{"compound": "Al3Sc(111)/thortveitite-type Sc2Si2O7(110) interface", "method": "ML-r2SCAN+rVV10", "remark": "this method failed a lab check", "separation work [J/m²]": 0.84}
{"compound": "Na3BAs2", "space_group": "C2/c, monoclinic", "system": "As self-interstitial, under the most favorable growth conditions for the defect", "method": "ML-r2SCAN+rVV10 with HSE06 band edges", "remark": "further charges may be stable", "formation energy ΔEf with the Fermi level at the center of the bandgap [eV]": 1.41}